Surrogate-model predictions

VB₂(10-11) (P6/mmm)/BaAg₅(0001) (P6/mmm) interface; ML-estimated r2SCAN+rVV10; interfacial work of separation: 2.09 J/m²